Estimates, from a fitted model

# ML-estimated forbidden gap [eV]; ML-estimated Debye characteristic temperature [K]; ML-estimated formation energy [eV/atom]
PCl5 is 3.66 160 -0.75
PrSn3P3 (praseodymium tin phosphide) is 0.44 269 -0.56
NaSnPS4 is 2.52 218 -0.66
SmAgSe2 (samarium silver selenide) is 1.62 209 -1.4
K3Si0.99Ce0.01Sb2O8 is 3.99 365 -2.2
Sm2Se0.94O0.06Cl4 is 3.64 224 -2.6
WSe0.34Te1.66 is 0.51 153 -0.21
Na3Mn(BO2)5 is 3.84 485 -2.5
LaP0.99C0.01 is 0.46 302 -1.7
ScAsO4 is 5.57 584 -2.6
Ca6YBSe2S7 is 2.98 316 -2.1
EuAu(SbO4)2 is 2.60 353 -1.8
K2Mg3Si2Se8 is 3.20 214 -1.2
PrPb6BrO7 is 2.53 179 -1.6
BeAl1.99Cr0.01O4 (beryllium aluminum chromium oxide) is 8.06 1050 -3.4
Ge0.18Pb0.82Se is 0.28 169 -0.45
CdPr2S4 (cadmium praseodymium sulfide) is 2.31 245 -1.9
Pr3CBr5 is 0.87 181 -1.9
K5Ti6CuSe27 (potassium titanium copper selenide) is 1.07 178 -0.9
Y2MnCdO6 (yttrium manganese cadmium oxide) is 2.15 435 -2.8
Rb3Bi2F9 (rubidium bismuth fluoride) is 4.77 219 -2.7
BiOBr0.12I0.88 is 1.71 148 -1.0
InP0.7Sb0.3 is 0.82 261 -0.27
Li0.32Cu1.68ZnSnS4 is 1.52 306 -0.66